These calculated values have been blurred a little, so none is exact

We ran approximate HSE06 on one N atom in place of a host O atom next to a single F atom replacing O in hexagonal La2O3 (remark: F_O–N_O(+1) is lower with its parts further apart) and found that its +1/0 level, VBM-referenced is 1.93 eV.